Estimated by a model fitted to DFT

- HfO2 (Pca21), F on O's site next to interstitial Co: estimated HSE06 defect-pair binding energy for F_O(+1) + Co_i(-1) → F_O–Co_i(0) 0.49 eV
- diamond cubic Si (Fd-3m), Si vacancy beside Ag replacing a Si atom: ML-HSE06 charge-neutral pair binding energy 3.02 eV
- 4H-SiC, vacancy left by a missing C atom adjacent to Sn occupying one C site: surrogate HSE06 binding energy evaluated at mid-gap 2.14 eV
- α-quartz SiO2, complex of a Ge atom occupying a Si site and P in place of one Si atom: ML-estimated HSE06 energy lowering upon pairing, Ge_Si(0) + P_Si(-1) → Ge_Si–P_Si(-1) 1.11 eV